Surrogate-model predictions

Compound  Symmetry  System  Theory  Remark  Result
hexagonal BN  -  migration of the Co interstitial, triply positive  surrogate DFT-r2SCAN  -  migration barrier 0.71 eV
rutile SnO2  P42/mnm  Cd on Sn's site next to interstitial Cr  estimated DFT-HSE06  shallow levels aren't counted  (+/0) donor level above the valence band 2.38 eV
A-La2O3  -  In substitutional on La next to a P substitutional on O (In_La–P_O)  ML-estimated DFT-HSE06  -  binding energy Eb (positive = bound) for In_La⁰ + P_O⁺ ⇌ (In_La–P_O)⁺ 1.06 eV
cubic diamond (C)  -  substitutional Mg dopant next to an interstitial Li atom (Mg_C–Li_i)  surrogate DFT-HSE06  -  binding energy Eb (positive = bound) for Mg_C²⁻ + Li_i⁺ ⇌ (Mg_C–Li_i)⁻ 4.25 eV
monoclinic HfO2  -  B substitutional on Hf next to an interstitial Be atom (B_Hf–Be_i)  ML-DFT-HSE06  -  binding energy Eb (positive = bound) for B_Hf⁻ + Be_i⁰ ⇌ (B_Hf–Be_i)⁻ 2.14 eV
wurtzite BeO  -  Hf substitutional on Be next to a Li substitutional on Be (Hf_Be–Li_Be)  ML-predicted DFT-HSE06  -  binding energy Eb (positive = bound) for Hf_Be⁰ + Li_Be⁻ ⇌ (Hf_Be–Li_Be)⁻ 0.47 eV
diamond cubic Si  -  interstitial Fe atom next to an interstitial O atom (Fe_i–O_i)  ML-predicted DFT-HSE06  -  binding energy Eb (positive = bound) for neutral defects 0.43 eV
anatase TiO2  I41/amd  Cl on O's site next to interstitial Li  ML-DFT-HSE06  -  binding energy Eb (positive = bound) for neutral defects -0.11 eV
CaF2  Fm-3m, #225  Be substitutional on Ca next to an interstitial Co atom (Be_Ca–Co_i)  estimated DFT-HSE06  shallow levels aren't counted  (2+/+) double donor level above the valence band 3.81 eV
rhombohedral LaAlO3  -  Ge substitutional on Al next to an interstitial H atom (Ge_Al–H_i)  ML-estimated DFT-HSE06  -  binding energy Eb (positive = bound) for EF at the VBM -0.07 eV
beta-Ga2O3  C2/m, #12  Cl substitutional on O next to a Mo substitutional on Ga (Cl_O–Mo_Ga)  ML-estimated DFT-HSE06  -  binding energy Eb (positive = bound) for EF at the CBM 0.02 eV
zincblende GaSb  -  migration of the Si interstitial, net charge 0  estimated DFT-r2SCAN  -  migration barrier 0.57 eV
alpha-quartz GeO2  P3121  Si on Ge's site next to Y on Ge's site  surrogate DFT-HSE06  -  binding energy Eb (positive = bound) for neutral defects 0.41 eV
sinoite (Si2N2O)  -  Ga substitutional on Si next to a P substitutional on N (Ga_Si–P_N)  ML-predicted DFT-HSE06  -  binding energy Eb (positive = bound) for Ga_Si⁺ + P_N²⁺ ⇌ (Ga_Si–P_N)³⁺ 3.09 eV
α-GaN  -  Hf substitutional on Ga next to an In substitutional on Ga (Hf_Ga–In_Ga)  ML-estimated DFT-HSE06  -  binding energy Eb (positive = bound) for Hf_Ga⁺ + In_Ga⁰ ⇌ (Hf_Ga–In_Ga)⁺ 0.02 eV
bulk 2H-MoS2  -  migration of the Nb interstitial, doubly positive  surrogate DFT-r2SCAN  -  migration barrier 1.6 eV
α-quartz SiO2  -  Na substitutional on Si next to an Y substitutional on Si (Na_Si–Y_Si)  surrogate DFT-HSE06  shallow levels aren't counted  (-/2-) double acceptor level above the valence band 3.1 eV
sapphire (Al2O3)  -  Hf substitutional on Al next to an interstitial Li atom (Hf_Al–Li_i)  ML-predicted DFT-HSE06  shallow levels aren't counted  (0/-) acceptor level above the valence band 7.3 eV
bixbyite In2O3  -  vacancy on the O sublattice next to an interstitial Be atom (V_O–Be_i)  ML-predicted DFT-HSE06  -  binding energy Eb (positive = bound) for neutral defects 0.09 eV
zincblende InP  F-43m, #216  C substitutional on In next to a Ti substitutional on In (C_In–Ti_In)  ML-estimated DFT-HSE06  -  binding energy Eb (positive = bound) for C_In⁺ + Ti_In⁰ + e⁻ ⇌ (C_In–Ti_In)⁰ 0.34 eV
HfZrO4  Pc  N on O's site next to interstitial Na, an ordered alloy  ML-DFT-HSE06  -  binding energy Eb (positive = bound) for N_O³⁺ + Na_i⁺ ⇌ (N_O–Na_i)⁴⁺ -0.32 eV
4H-SiC  -  Ni substitutional on C next to an interstitial F atom (Ni_C–F_i)  surrogate DFT-HSE06  shallow levels aren't counted  (3+/2+) triple donor level above the valence band 0.15 eV
wurtzite AlN  -  Ga substitutional on Al next to a Mn substitutional on Al (Ga_Al–Mn_Al)  ML-estimated DFT-HSE06  shallow levels aren't counted  (+/0) donor level above the valence band 1.33 eV
2H-WS2  P63/mmc, #194  Lu substitutional on W next to an interstitial C atom (Lu_W–C_i)  ML-estimated DFT-HSE06  shallow levels aren't counted  (0/-) acceptor level above the valence band 1.18 eV
ceria (CeO2)  Fm-3m  In on Ce's site next to Mg on Ce's site  ML-estimated DFT-HSE06  -  binding energy Eb (positive = bound) for In_Ce⁰ + Mg_Ce⁺ ⇌ (In_Ce–Mg_Ce)⁺ 0.94 eV
tetragonal SnO  -  migration of the Ta interstitial, triply positive  surrogate DFT-r2SCAN  -  migration barrier 1.01 eV
monoclinic ZrO2  P21/c, #14  Na substitutional on Zr next to a Nb substitutional on Zr (Na_Zr–Nb_Zr)  ML-DFT-HSE06  shallow levels aren't counted  (2-/3-) triple acceptor level above the valence band 4.46 eV
tetragonal SrTiO3  I4/mcm, #140  Ba substitutional on Ti next to a Na substitutional on Sr (Ba_Ti–Na_Sr)  estimated DFT-HSE06  shallow levels aren't counted  (-/3-) transition level below the conduction band 1.83 eV
InGaZnO4  P2/m  B on Zn's site next to a vacancy of O, an ordered alloy  ML-DFT-HSE06  -  binding energy Eb (positive = bound) for B_Zn⁺ + V_O⁰ ⇌ (B_Zn–V_O)⁺ 0.02 eV
rhombohedral LiTaO3  -  migration of the Ga interstitial, singly positive  ML-predicted DFT-r2SCAN  -  migration barrier 1.21 eV
ordered zincblende InGaAs2  -  migration of the Lu interstitial, singly positive  ML-predicted DFT-r2SCAN  -  migration barrier 1.12 eV
wurtzite ZnO  P63mc, hexagonal  Sb substitutional on Zn complexed with a K substitutional on Zn  ML-estimated DFT-HSE06  -  binding energy Eb (positive = bound) for K_Zn⁻ + Sb_Zn³⁺ ⇌ (K_Zn–Sb_Zn)²⁺ 1.37 eV